These calculated values have been blurred a little, so none is exact.

Our approximate r²SCAN+rVV10 with HSE06 band edges estimate of the valence offset (film less substrate) for a KAs(001)/Sr4As2O(101) junction is about 0.15 eV.
Method: approximate r²SCAN+rVV10 with HSE06 band edges; property: valence offset (film less substrate); structure: a HgCdO2(11-1)/AlF3(01-12) junction; value: about 4.72 eV.
Note that the approximate r²SCAN+rVV10 with HSE06 band edges valence offset (film less substrate) for a GeSe(001)/Bi2TeO6(010) junction is about 2.30 eV.
What does approximate r²SCAN+rVV10 with HSE06 band edges give for the valence offset (film less substrate) of a Te(10-10)/Cs2PbCl6(100) junction? 1.4 eV.
The approximate r²SCAN+rVV10 with HSE06 band edges value of the valence offset (film less substrate) for a trigonal Si3N4(10-10)/BiTaO4(010) junction is 1.29 eV.
The entry for a cubic CdS(100)/CaHCl(001) junction records the approximate r²SCAN+rVV10 with HSE06 band edges valence offset (film less substrate) as 1.34 eV.
Question: For a cubic GeTe(100)/HgCdTe2(001) [zincblende (100)] junction, what is the valence offset (film less substrate) in approximate r²SCAN+rVV10 with HSE06 band edges? Answer: about 0.2 eV.
In approximate r²SCAN+rVV10 with HSE06 band edges, the valence offset (film less substrate) associated with Fm-3m Mg2Ge(111) on I-42d CuPN2(100) is 1.57 eV.
This section concerns a SrCaSn(001)/AgCoO2(0001) junction, whose valence offset (film less substrate) in approximate r²SCAN+rVV10 with HSE06 band edges is about 1.11 eV.
At the approximate r²SCAN+rVV10 with HSE06 band edges level, the valence offset (film less substrate) for a CdTe(110)/SiGe(110) junction is about -1.17 eV.
The entry for a cubic ZrO2(110)/La2SiO5(10-1) junction records the approximate r²SCAN+rVV10 with HSE06 band edges valence offset (film less substrate) as 1.0 eV.
The valence offset (film less substrate) that approximate r²SCAN+rVV10 with HSE06 band edges assigns to a LaFeO3(100)/ThO2(110) junction is 1.5 eV.
The approximate r²SCAN+rVV10 with HSE06 band edges value of the valence offset (film less substrate) for a GaSb(110)/BAs(110) junction is 0.2 eV.
Approximate r²SCAN+rVV10 with HSE06 band edges predicts the valence offset (film less substrate) for a rhombohedral LaAlO3(0001)/MgF2(101) junction to be about 2.9 eV.
In approximate r²SCAN+rVV10 with HSE06 band edges, the valence offset (film less substrate) associated with Cmcm SnSe(010) on I4/mcm CsN3(112) is 1.23 eV.
Density functional theory with approximate r²SCAN+rVV10 with HSE06 band edges puts the valence offset (film less substrate) for P-421m BaSe3(001) on Fm-3m SrTe(100) at -1.44 eV.
